A fitted model's guesses for real and hypothetical materials

film of W(110) on Sn-terminated SrSnO3(010) (orthorhombic perovskite type) by ML-r2SCAN+rVV10 (remark: this method failed a lab check) -> work of interfacial separation per unit area 3.09 J/m2
film of Sc(0001) on Sr-terminated SrHfO3(010) (orthorhombic perovskite type) by ML-r2SCAN+rVV10 (remark: this method failed a lab check) -> work of interfacial separation per unit area 1.48 J/m2
film of W(110) on Pd-terminated PdCoO2(0001) (delafossite type) by ML-r2SCAN+rVV10 (remark: this method failed a lab check) -> work of interfacial separation per unit area 5.86 J/m2
film of Bi(0001) on Ta-terminated Ta2B(001) (CuAl2 type) by ML-r2SCAN+rVV10 (remark: this method failed a lab check) -> work of interfacial separation per unit area 1.95 J/m2
Al(111) on W5Si3(101) (W5Si3 structure) by ML-r2SCAN+rVV10 (remark: this method failed a lab check) -> work of interfacial separation per unit area 3.14 J/m2
film of Os(0001) on ThO2(111) (fluorite type) by ML-r2SCAN+rVV10 (remark: this method failed a lab check) -> work of interfacial separation per unit area 1.35 J/m2
film of Pb(001) on ZrC(110) (rock salt type) by ML-r2SCAN+rVV10 (remark: this method failed a lab check) -> work of interfacial separation per unit area 2.15 J/m2
film of W(110) on V-terminated VB2(0001) (aluminium diboride type) by ML-r2SCAN+rVV10 (remark: this method failed a lab check) -> work of interfacial separation per unit area 6.18 J/m2